melt-quenched amorphous indium-silicon-tellurium (33 at.% In, 10 at.% Si and 57 at.% Te) / ML-r²SCAN (remark: a learned potential made the glass) / static dielectric constant 18.3
melt-quenched amorphous IGTO (Sn:In:Ga = 47:36:17) / ML-r²SCAN+rVV10 (remark: a learned potential made the glass) / formation energy -1.80 eV/atom
Tl(0001) bonded to ZrSi(210) / ML-r²SCAN+rVV10 (remark: this method failed a lab check) / work of separation 1.27 J/m²
Al6 Be8 Ca3 Ge2 N16 [P-3m1, No. 164] / ML-HSE06 with spin-orbit coupling where it matters, over all directions / electron effective mass 0.49 electron masses
Mg2 Te3 Zn1 [Cc, No. 9], zinc-on-tellurium antisite (ZnTe) / ML-r²SCAN+rVV10 with HSE06 band edges (remark: further charges may be stable) / transition level above valence band (0/-1) 2.10 eV
Zn0.375Cd0.625Se/CdS0.4375Se0.5625 heterojunction, (001) orientation, at the in-plane lattice constant of InP / ML-HSE06 + SOC (remark: this method failed a lab check) / electron barrier from the first layer into the second -0.20 eV
Nb3Pt on InGaP2(110) / ML-r²SCAN / interface energy 0.45 J/m²
melt-quenched amorphous Al/Y-doped HfO2 (13 cation % Al and 8 cation % Y) / ML-r²SCAN+rVV10 (remark: a learned potential made the glass) / formation energy -3.70 eV/atom
KLaO2(0001)/TiSe2(0001) interface / ML-r²SCAN+rVV10 (remark: this method failed a lab check) / work of separation 0.47 J/m²
C14H14F3NO2 [P21/m] / ML-HSE06 / predicted band gap 4.36 eV
amorphous Si72Al28 oxynitride with 56% N / ML-r²SCAN+rVV10 (remark: a learned potential made the glass) / formation energy -1.89 eV/atom
Li1 O6 Pt1 Te1 [P-31c, No. 163], (10-10) slab / ML-r²SCAN / surface energy 0.83 J/m²
O11 V2 W2 [P-1, No. 2], (1-10) slab / ML-r²SCAN / ionization energy 8.33 eV
LaAl0.5In0.5O3/NaSbO3 heterojunction, (001) orientation, at the in-plane lattice constant of KTaO3 / an ML model of a dielectric-dependent hybrid + SOC (remark: this method failed a lab check) / electron barrier from the first layer into the second -3.93 eV
Fe1 Hf2 Ir1 [Fm-3m, No. 225] / ML-r²SCAN / phonon-limited resistivity at 300 K 14.0 μΩ cm
W3Au electrode on SiO2 / ML-r²SCAN (remark: a learned potential made the glass) / unrelaxed work of separation 0.72 J/m²
Cu10 Fe3 Ge5 Ni2 [Ama2, No. 40] / ML-r²SCAN / formation energy 0.00 eV per atom
amorphous Si40Y40La20 oxynitride with 29% N / ML-r²SCAN (remark: a learned potential made the glass) / formation energy -2.87 eV/atom
B6 Ca6 O18 Rh1 Y1 [R-3, No. 148], oxygen vacancy (VO) / ML-HSE06 (remark: further charges may be stable) / transition level above valence band (+1/0) 3.48 eV
melt-quenched amorphous lanthanum-cobalt-hydrogen (27 at.% La, 25 at.% Co and 48 at.% H, mass density 1.970 g cm⁻³) / ML-r²SCAN+rVV10 (remark: a learned potential made the glass) / Young's modulus 64 GPa
BaAg2SnTe3S [P1] / ML-r²SCAN+rVV10 / hole mass 0.39 m_e
K1 Lu1 O6 Se2 [Pnma, No. 62], (001) slab, from the bulk band edges / ML-HSE06 / ionization energy 6.91 eV
URu2Al10 [Cmcm] / ML-HSE06 / predicted band gap 0.00 eV
amorphous SiO2/HfO2 with an oxide layer of 75% Nd and 25% Te / ML-r²SCAN (remark: a learned potential made the glass; this method failed a lab check; the HfO2 is largely crystalline) / threshold shift -0.552 V